We used a machine-learned model to estimate what the named method would give for every value below; these are not calculations or measurements. Some random noise has been added.

If you need the segregation energy (dopant energy at the best interface site minus that inside the semiconductor) for the Pt interstitial where Hf$_5$Ge$_3$ (Mn5Si3 type) meets Ge (111) (remark: an idealized interface), ML-r²SCAN gives about -2.3 eV.
For a system consisting of an extra Au atom between lattice sites at an interface site in the Yb$_3$Ge$_5$/Si (111) stack (remark: an idealized interface), the ML-r²SCAN best-site segregation energy (interface minus semiconductor interior) is -2.04 eV.
The ML-HSE value of the capture energy (drop in energy on adding one neutral interstitial to the neutral cluster) for a vacancy whose nearest neighbours include one S in diamond-cubic Ge after capturing interstitial Li is about 2.11 eV.
Our ML-HSE estimate of the binding energy (positive if they attract) (between neutral defects) for the (Li<sub>Ge</sub>–Mo<sub>Ge</sub>) defect complex in germanium is about 1.66 eV.
